Estimates for ideal, clean interfaces

We ran ML-predicted r²SCAN+rVV10 on P4/nmm ZrSiSe(001) on F-43m GaSb(110) (remark: this method failed a lab check: work of separation) and found that its work of separation is 0.24 J/m2.
We ran ML-predicted r²SCAN+rVV10 on Zr₂Ni(101) [I4/mcm] on top of TiTe₂(0001) [P3̄m1] and found that its work of separation is 1.86 J/m2.
We ran ML-predicted r²SCAN+rVV10 on Pm-3m HoTl(110) on Fm-3m LaMg3(110) and found that its work of separation is 1.94 J/m2.
When Ta₂C(0001) [P3̄m1] on top of Li(110) [Im3̄m] is calculated with ML-predicted r²SCAN+rVV10, the work of separation is 2.36 J/m2.
We ran ML-predicted r²SCAN+rVV10 on I4/mmm TaNi2(001) on Fm-3m Pt(111) and found that its work of separation is 4.67 J/m2.
We ran ML-predicted r²SCAN+rVV10 on SrHg(111) [Pm3̄m] on top of Ta(100) [Im3̄m] and found that its work of separation is 2.13 J/m2.
When SrSn₂As₂(0001) [R3̄m] on top of TiH₂(101) [I4/mmm] is calculated with ML-predicted r²SCAN+rVV10, the work of separation is 0.7 J/m2.
We ran ML-predicted r²SCAN+rVV10 on Zr₃O(101̄1) [R3̄c] on top of VB(001) [Cmcm] and found that its work of separation is 3.96 J/m2.